Estimates, from a fitted model

ML-estimated static dielectric constant:
Ba₃NdNb₃O₁₂ is 42.9
LiSc(SeO₃)₂ is 9.1
TbPtTaO₆ is 17.6
rhombohedral Tl₃Se₃N (space group R3m) is 20.2
monoclinic YAgS₂O₈ (space group C2/m) is 9.1
NaLiSe₄O₉ is 9.9
Ba0.32Sr1.68ZnWO6 is 24.3
SrPO₂N is 10.4
LiTiAlO₄ is 14.1
N₂S is 4.22
ZnGeTeO₆ is 11.5
Sr₂CuGe₂O₇ is 8.8
LaNdO₃ is 28.7
KAgMoO4 is 7.7
Li₅WIO₄ is 8.4
Nb2ZnGeO8 is 19.0
TaTiGaO₆ is 35.8
orthorhombic CaLi₂Nb₂O₇ (space group Cmcm) is 43.4
trigonal Zn₄Ta₂O₉ (space group P-3c1) is 14.8
Ba₂YNbNd₀.₀₀₁₆Ce₀.₀₁₄₄O₆.₀₃₂ is 42.9
trigonal Ca₃Nb₂ZnO₉ (space group P-3m1) is 40.1
monoclinic CdSiTiO₅ (space group C2/c) is 38.2
Cs₂CuI₄ is 6.0
BeAlGeO₄(OH) is 7.1
Ag4O4Pb is 11.4
trigonal KMo₂O₈Y (space group P-3m1) is 8.9
La₂TiSnO₇ is 27.6
Si3(SmO3)4 is 12.5
Sr₀.₀₂Ca₁.₉₈CoSi₂O₇ is 11.2
Li₀.₀₅Pr₀.₀₁₈Gd₀.₀₀₂Ni₀.₉₃O is 12.0
monoclinic Na₂Se₂O₇ (space group C2/c) is 6.6
PbTi₀.₆₄Sn₀.₃₆O₃ is 592